Machine-learning estimates, not calculations

crystal; symmetry; system; theory; remark; result
bixbyite In2O3; -; Be_In-Be_In pair; estimated HSE; shallow levels aren't counted; (0/-) defect level above the top of the valence band 1.7 eV
4H-SiC; P63mc, hexagonal; I_C-Ti_C pair; ML-estimated HSE; shallow levels aren't counted; (2+/+) defect level above the top of the valence band 2.04 eV
zinc blende GaP; F-43m, cubic; F_P-Hf_Ga pair; estimated HSE; shallow levels aren't counted; (3+/2+) defect level above the top of the valence band 0.42 eV
ZnGaInO4; P2/m, monoclinic; Nb_Zn-V_Ga pair, compositionally ordered alloy; surrogate HSE; shallow levels aren't counted; (2+/+) defect level above the top of the valence band 0.64 eV
monoclinic HfO2; P21/c, monoclinic; B_Hf-La_Hf pair; surrogate HSE; shallow levels aren't counted; (+/0) defect level above the top of the valence band 0.55 eV
anatase TiO2; I41/amd; Nb on Ti's site next to Sc on Ti's site; ML-HSE; shallow levels aren't counted; (+/0) defect level above the top of the valence band 0.75 eV
monoclinic Ga2O3; -; Ge_Ga-Se_O pair; ML-estimated HSE; shallow levels aren't counted; (3+/+) defect level above the top of the valence band 0.97 eV
alpha-quartz SiO2; -; Sn_Si-V_Si pair; ML-HSE; shallow levels aren't counted; (+/0) defect level above the top of the valence band 1.02 eV
zinc blende SiGe; -; P_Ge-Cr_i pair, compositionally ordered alloy; estimated HSE; shallow levels aren't counted; (2+/+) defect level above the top of the valence band 0.33 eV
diamond-cubic Ge; Fd-3m, cubic; As_Ge-Te_Ge pair; estimated HSE; shallow levels aren't counted; (2+/+) defect level above the top of the valence band 0.21 eV
zinc blende GaAs; F-43m, cubic; As_Ga-P_Ga pair; ML-predicted HSE; shallow levels aren't counted; (3+/2+) defect level above the top of the valence band 0.02 eV
monoclinic ZrO2; P21/c; Be on Zr's site next to Ti on Zr's site; ML-predicted HSE; shallow levels aren't counted; (+/0) defect level above the top of the valence band 0.71 eV